Crystal	Symmetry	Case	Functional	Remark	Result
YbCu₂Ni₄Sn₂	I4̄3m	-	ML-DFT-r2SCAN	-	density of states at the Fermi level with spin-orbit coupling 1.1 per eV per atom
CsNd₂CuS₄	Cmcm	-	ML-DFT-HSE06	4f moments left out	magnetization M 0.00 μB/atom
behoite (Be(OH)₂)	-	-	ML-DFT-r2SCAN	-	minimal lattice thermal conductivity (k_min) 2.5 W/mK
CaTa₂CdInF₁₇	P1̄	temp. 300 K	ML-DFT-r2SCAN	-	lattice thermal diffusivity 0.36 mm²/s
Mg₂Pt₉Ga	P4/mmm	-	ML-DFT-r2SCAN	-	lowest bulk plasmon energy 22 eV
ZnTaSn(PO₄)₃	R3c	-	ML-r2SCAN+U shifted to the HSE06 gap	-	optical absorption edge at 10 μm⁻¹ (direct transitions only) 4.2 eV
FeRhSb	F4̄3m	-	ML-DFT-r2SCAN	-	bare conduction-electron plasma energy Ep 5.1 eV
C₆H₆N₉Rb₃O₃	P6̄2c	-	ML-r2SCAN+rVV10	-	vibrational free energy at 200 K 145 meV per atom
Ag₂BeSnSe₄	I4̄	point defect Ru_Be, defect formation energy minimized over growth conditions	ML-r2SCAN+rVV10 with HSE06 band edges	further charges may be stable	defect formation energy at the valence band maximum (q = -1) 2.7 eV
Ag₂₁Sn₄₈As₈Pt₃	C2/c	-	ML-DFT-r2SCAN	-	−ε1/ε2 at 633 nm 0.3
MnZnCuS₃	P2/m	-	ML-DFT-r2SCAN	-	vibrational free energy at 1000 K -370 meV per atom
Ga6NiMoPdAu2	P-1	-	ML-DFT-r2SCAN	-	stiffness coefficient c66 55 GPa